Machine-learning estimates, not calculations

Task: estimate the surrogate r²SCAN+rVV10 result for Pnma Ir2Si(001) on R-3c InF3(01-12) (remark: this method failed a lab check: work of separation).
Answer: work of separation per unit area 0.91 J m⁻²

Task: estimate the surrogate r²SCAN+rVV10 result for a rhombohedral NaHoS₂(101̄1)/cubic Si(110) junction.
Answer: work of separation per unit area 1.06 J m⁻²